At the ML-r2SCAN+rVV10 level, a film of orthorhombic Sr2PdO3(001) on orthorhombic YScO3(001) (remark: this method failed a lab check) shows a work of interfacial separation of 1.1 J m⁻².
At the ML-r2SCAN level, rhombohedral CaNdPO (space group R3m) shows a bulk elastic modulus of 78 GPa.
At the ML-r2SCAN+rVV10 level, the (010) face of monoclinic sodium gallium iodide NaGa2I8 (space group C2/m) shows a γ_surf of 0.1 J m⁻².
At the ML-r2SCAN level, the (110) face of cubic scandium germanide ScGe3 (space group Pm-3m) shows an E_vac − EF of 4.2 eV.
According to ML-r2SCAN+rVV10, Ra6Gd3In3WSe18 (space group Cmc21) has a shear modulus of 18 GPa.
According to ML-r2SCAN, PtGa2SiS6 (space group P-1) has a directionally averaged lattice thermal conductivity κl at 300 K for a monoisotopic composition (Peierls–Boltzmann equation, r2SCAN) of 9 W/m-K.
At the ML model of a dielectric-dependent hybrid + spin-orbit coupling level, Ca0.5Pb0.5Sn0.75Ti0.25O3/CaZrO3 on KTa0.75Nb0.25O3(001) (remark: this method failed a lab check) shows a valence-band offset (Ca0.5Pb0.5Sn0.75Ti0.25O3 minus CaZrO3) of 1.3 eV.
According to ML-r2SCAN+rVV10, triclinic cesium silver iron chloride CsAg2FeCl8 (space group P-1) has a hole effective mass of 3 m0.
At the ML-r2SCAN+rVV10 level, Ba4Sb2O (space group P21/m) shows a shear modulus of 14 GPa.
According to ML-r2SCAN, RaLuHO2 (space group P31) has an electronic contribution to the dielectric constant from r2SCAN of 4.1.
At the ML-r2SCAN level, orthorhombic intermetallic Rh6Zn5Sn (space group Cmmm) shows an average linear thermal expansion coefficient at 300 K of 11 ppm/°C.
According to ML-r2SCAN+rVV10 with HSE06 band edges, orthorhombic ZrGe(001) on top of cubic CdSe(110) (remark: this method failed a lab check) has an electron Schottky barrier of -0.2 eV.
At the ML-HSE06 + spin-orbit coupling level, the MgS0.5Se0.25Te0.25–AlAs0.4375P0.3125Sb0.25 heterointerface, strained to Al0.9375Ga0.0625Sb (001) (remark: this method failed a lab check) shows a conduction-band offset (AlAs0.4375P0.3125Sb0.25 minus MgS0.5Se0.25Te0.25) of -0.6 eV.
At the ML-r2SCAN+rVV10 with HSE06 band edges level, Im-3m W(110) on Fm-3m PbS(111) (remark: this method failed a lab check) shows an electron Schottky barrier of -0.2 eV.
At the ML-HSE06 level, barium-site potassium (KBa) in triclinic barium aluminum oxide Ba3Al4O9 (space group P-1) (remark: further charges may be stable) shows a charge-state transition level (-1/0) referenced to the VBM of 0.9 eV.
According to ML-r2SCAN, amorphous Hf97Te3 oxide (remark: a learned potential made the glass) has an ε(0) of 19.
At the ML-RPBE level, the (110) surface of Hg2PoS (space group F-43m) shows a ΔE_H (RPBE) of 0.5 eV.
According to ML-r2SCAN, K2CS2O6 (space group P21/c) has a hole effective mass of 21 m0.
At the ML-r2SCAN level, a film of Zr3Tc on a-Al2O3 (remark: a learned potential made the glass; this method failed a lab check) shows an effective work function (EWF) of 3.7 eV.
According to ML-r2SCAN, non-crystalline aluminum hafnium oxynitride (Hf/(Al+Hf) = 0.44, N/(N+O) = 0.37) (remark: a learned potential made the glass) has an ε(0) of 15.
According to ML-r2SCAN, hexagonal barium chromium ruthenium oxide Ba2CrRuO6 (space group P63mc) has a total (electronic + ionic) dielectric constant of 24.
According to ML-r2SCAN, a neutral selenium vacancy defect (VSe) in tetragonal aluminum tin selenide Al2SnSe4 (space group I4/m) (Se-rich) has a formation energy E_f of 3.0 eV.
According to ML-r2SCAN+rVV10, non-crystalline Si0.82Al0.12Mg0.06O1.88 (remark: a learned potential made the glass) has a Young modulus of 73 GPa.
At the ML-r2SCAN+rVV10 level, GaAl2P3 (space group P3m1) shows a hole effective mass of 0.6 m0.
According to ML-r2SCAN, cubic intermetallic Sc4PdAl12 (space group Fd-3m) has an estimated band gap of 0.0 eV.
At the ML-r2SCAN level, the (1-10) face of triclinic tantalum copper nickel oxide Ta2CuNi2O8 (space group P1) shows a γ_surf of 1.1 J m⁻².
According to ML-r2SCAN+rVV10, amorphous Al19Te81 (remark: a learned potential made the glass) has an energy of formation from the elements of -0.1 eV/atom.
According to ML-r2SCAN, orthorhombic intermetallic Ba2Au5Sn3 (space group Ibam) has a ΔEf of -0.6 eV/atom.
According to an ML model of the study of adsorption in HSE06+D4 (starting from r2SCAN's structures), the (11-1) face of monoclinic yttrium zirconium oxide Y2Zr2O7 (space group Pm) has a fluorine adsorption energy E_ads at the HSE06-D4 level of 0.4 eV.
According to ML-r2SCAN+rVV10, Ni2InSb3 (space group I-4m2) has a bulk elastic modulus of 92 GPa.
At the ML-r2SCAN level, monoclinic intermetallic Ba6Ga3Bi (space group P21/m) shows a plasma frequency ωp of 1.0 eV.
At the ML-r2SCAN level, monoclinic magnesium zinc silicide MgZn3Si (space group P21/m) shows a plasma frequency ωp of 5.4 eV.